Machine-learning estimates for materials that may not exist (not simulated directly):

Fm-3m Pt(111)/C2/c Y2GeO5(20-1) interface; ML-r2SCAN+rVV10 with HSE06 band edges (remark: this method failed a lab check); n-type Schottky barrier: 2.9 eV
Fm-3m Ca(111)/I4122 CdAs2(110) interface; ML-r2SCAN+rVV10 with HSE06 band edges (remark: this method failed a lab check); n-type Schottky barrier: -0.1 eV
Pm-3m YPd3(100)/R3m InSe(0001) interface; ML-r2SCAN+rVV10 with HSE06 band edges (remark: this method failed a lab check); n-type Schottky barrier: 0.4 eV
Pnma NiGe(011)/F-43m BP(110) interface; ML-r2SCAN+rVV10 with HSE06 band edges (remark: this method failed a lab check); n-type Schottky barrier: 1.3 eV
Fm-3m HfN(100) on P21/c Pb2O3(10-1); ML-r2SCAN+rVV10 with HSE06 band edges (remark: this method failed a lab check); n-type Schottky barrier: 0.4 eV
P-6m2 MoC(11-20)/R-3m KLuS2(0001) interface; ML-r2SCAN+rVV10 with HSE06 band edges (remark: this method failed a lab check); n-type Schottky barrier: 2.9 eV
I4/mcm Ta2Ni(101)/R-3m B(10-11) interface; ML-r2SCAN+rVV10 with HSE06 band edges (remark: this method failed a lab check); n-type Schottky barrier: 1.2 eV
P4/mmm TiAlN2(001) [rock salt (100)]/Fm-3m CsF(110) interface, coincidence cell 4; ML-r2SCAN+rVV10 with HSE06 band edges (remark: this method failed a lab check); n-type Schottky barrier: 0.5 eV
P4/mmm Ba2Nb5O9(001)/Pca21 PtGeSe(010) interface; ML-r2SCAN+rVV10 with HSE06 band edges (remark: this method failed a lab check); n-type Schottky barrier: 0.2 eV
Ccce AuSn4(110)/Pnna GeAsSe(001) interface; ML-r2SCAN+rVV10 with HSE06 band edges (remark: this method failed a lab check); n-type Schottky barrier: 0.7 eV
I4/m Nb4N5(100)/Pnma YCuS2(100) interface; ML-r2SCAN+rVV10 with HSE06 band edges (remark: this method failed a lab check); n-type Schottky barrier: 0.9 eV
Fm-3m Ir(110)/Cmcm Sr2Ta2O7(010) interface; ML-r2SCAN+rVV10 with HSE06 band edges (remark: this method failed a lab check); n-type Schottky barrier: 0.3 eV
P4/mmm Sr2Nb5O9(001) on P41212 TeO2(100), fit 3; ML-r2SCAN+rVV10 with HSE06 band edges (remark: this method failed a lab check); n-type Schottky barrier: 1.2 eV
Pnma Ir2Si(001)/Cmc21 Bi2SiO5(110) interface; ML-r2SCAN+rVV10 with HSE06 band edges (remark: this method failed a lab check); n-type Schottky barrier: 1.3 eV
Pnma HfSi(110) on R-3c TeO3(12-32); ML-r2SCAN+rVV10 with HSE06 band edges (remark: this method failed a lab check); n-type Schottky barrier: -0.4 eV
P4/nmm HfSiS(001) on I-42m Cu2CdGeSe4(001); ML-r2SCAN+rVV10 with HSE06 band edges (remark: this method failed a lab check); n-type Schottky barrier: 0.3 eV